Q: What does ML-r2SCAN give for Fe4NiIr7 (P-3m1)?
A: The plasma frequency is 4.98 eV.

Task: estimate the ML-r2SCAN result for CaLa3Ir (C2).
Answer: plasma frequency 1.67 eV

Task: estimate the ML-r2SCAN+rVV10 result for Bi3Ag8Sb3 (C2).
Answer: plasma frequency 3.38 eV

Q: What does ML-r2SCAN give for MoHfGe (Pnma)?
A: The plasma frequency is 3.07 eV.

Q: What does ML-r2SCAN give for ZrMnTi (Imma)?
A: The plasma frequency is 2.73 eV.

Task: estimate the ML-r2SCAN result for Ta2Hf2Sr2OF2 (Pbcm).
Answer: plasma frequency 2.63 eV

Task: estimate the ML-r2SCAN result for W16Fe8V3Al6Sc3 (P-6m2).
Answer: plasma frequency 1.94 eV

Q: What does ML-r2SCAN give for Al3Ga2IrLa3 (P-62m)?
A: The plasma frequency is 2.73 eV.

Task: estimate the ML-r2SCAN result for SnGa5Zn (P4/mmm).
Answer: plasma frequency 9.04 eV

Q: What does ML-r2SCAN+rVV10 give for Sc2Ge3Br (Cmcm)?
A: The plasma frequency is 3.63 eV.

Q: What does ML-r2SCAN give for AuZn2Pt9 (P4/mmm)?
A: The plasma frequency is 5.45 eV.

Task: estimate the ML-r2SCAN result for AgRhCr2 (Fm-3m).
Answer: plasma frequency 4.02 eV